ML-r2SCAN meta-GGA gives crystalline ScSnN2 on amorphous ZrO2 (remark: a learned potential made the glass) an unrelaxed Wad of 2.1 J m⁻².

ML-r2SCAN meta-GGA gives BaCd in contact with a-HfO2, interfacial oxygen 7 nm⁻² (remark: a learned potential made the glass) an unrelaxed Wad of 2.9 J m⁻².